Surrogate-model predictions

Calculations on cubic Sr$_{3}$SnO(100)/polar orthorhombic ZrO$_{2}$(100) with ML-predicted r²SCAN+rVV10 (remark: this method failed a lab check: work of separation) yield a work of separation of 1.79 J m-2. With ML-predicted r²SCAN+rVV10, we obtain for Fm-3m ZrO2(110) on R-3c Ga2O3(01-12) a work of separation of 2.03 J m-2.